- YCoRh2B in C2/m: ML-r²SCAN free-carrier plasma frequency 2.7 eV
- cubic antiperovskite AsCa$_{3}$N, neutral missing N atom ($\mathrm{V_{N}}$), under nitrogen-rich conditions: ML-r²SCAN+rVV10 E$_{f}$ 3.6 eV